Surrogate-model predictions

{"formula": "4H-SiC", "case": "1NN complex of Sc at a site normally held by Si with Ag substituting for C", "xc": "estimated HSE06", "remark": "shallow levels aren't counted", "ε(+2/+1) above the valence band maximum [eV]": 0.28}
{"formula": "wurtzite AlN", "case": "Y on the Al site beside S on the N site", "xc": "surrogate HSE06", "energy released by the reaction S_N(+1) + Y_Al(0) → S_N–Y_Al(+1) [eV]": -0.08}
{"formula": "monoclinic HfO2", "sg": "P21/c", "case": "first-neighbour pair formed by Si substituting for Hf and the P_Hf substitutional defect", "xc": "ML-predicted HSE06", "pair binding energy at total charge -3 [eV]": 0.48}